Ge2SeO (Pmc21); ML-r²SCAN+D4; isotopically pure average lattice thermal conductivity at 300 K (r2SCAN, BTE) 5.1 W/mK
PdSr₂ (I4₁/amd), (102) surface; ML-r2SCAN meta-GGA; work function φ 2.57 eV
Ag₂PO₃F (C2/c), Cl incorporated on the O sublattice; ML-r²SCAN with HSE06 band edges (remark: further charges may be stable); (+/0) thermodynamic transition level above the valence band edge 2.08 eV
interface between Zn(0001) and Sn-terminated orthorhombic perovskite-type SrSnO₃(010); ML-r²SCAN+rVV10 (remark: this method failed a lab check); work of interfacial separation per unit area 1.08 J/m^2
TiGa₃/AlGaSb₂(110) stack; ML-r²SCAN with HSE06 band edges (remark: this method failed a lab check); Schottky barrier Φn 0.46 eV
Rb2Li2HfSe4 (I-42m); ML-r²SCAN+rVV10; electron effective mass m* 1.11 mₑ
GdMoS₂O₈ (C2/m); ML-r²SCAN+U and HSE06; optical dielectric constant 3.06
La (P63/mmc), La migration by the vacancy mechanism, path: the easiest; ML-r²SCAN on a learned potential's paths; migration barrier 0.33 eV
tetragonal Cs₂HgO₂(001) with a B2 TbMg(110) overlayer; ML-r²SCAN+rVV10 with HSE06 band edges (remark: this method failed a lab check; 4f levels left out); Schottky barrier Φn 2.08 eV
interface between Sb(0001) and rutile-type IrO₂(110); ML-r²SCAN+rVV10 (remark: this method failed a lab check); work of interfacial separation per unit area 1.68 J/m^2
CdSbSe (P3m1); ML-optB86b-vdW; predicted band-gap energy 0.00 eV
CuAu2InTe4 (I-42m), In and Au on each other's sites, charge: 0; ML-r2SCAN meta-GGA; formation energy of a pair of neighbouring anti-site defects 0.00 eV
Ba₃GeNb₄O₁₅ (P4bm); ML-r2SCAN meta-GGA; effective mass of a hole (m*h) 3.08 mₑ
Ga₁₃Li₃ (Amm2), (011) surface; ML-r2SCAN meta-GGA; surface energy σ 0.60 J/m^2
MgPbRb₂Cl₆ (Fm3̄m); ML-r²SCAN+U+rVV10; predicted band-gap energy 4.20 eV
AlIn₂Cs₃O₆ (P2₁/m); ML-r2SCAN meta-GGA; optical dielectric constant 3.48
Au₇Ga₁₅V₇Ca₃₅ (C2); ML-r2SCAN meta-GGA; G 22.0 GPa
C₈H₇O₉Tb (P1), C-site vacancy; ML-r²SCAN with HSE06 band edges (remark: further charges may be stable; 4f levels left out); (+/0) thermodynamic transition level above the valence band edge 0.88 eV
AlWO4 (C2/m), Pt on O's site; ML-r²SCAN with HSE06 band edges (remark: further charges may be stable); (0/−) thermodynamic transition level above the valence band edge 1.86 eV
Ba2Al6In3SnPd5 (P-3m1); ML-r2SCAN meta-GGA; G 31.4 GPa
a-In₂₅Zr₃₃Se₄₂; ML-r2SCAN meta-GGA (remark: a learned potential made the glass); ε(0) 24.2
NiCuRb₂Cl₆ (I4/mmm); ML-r²SCAN+U+rVV10; effective mass of a hole (m*h) 1.43 mₑ
a-As₃₇Ge₃₉Te₂₄; ML-r²SCAN+rVV10 (remark: a learned potential made the glass); elastic modulus (E) 36.1 GPa
amorphous 53.1Al₂O₃–23.9Sc₂O₃–23MgO (mol%); ML-HSE06 hybrid DFT (remark: a learned potential made the glass); predicted gap with tail states 5.23 eV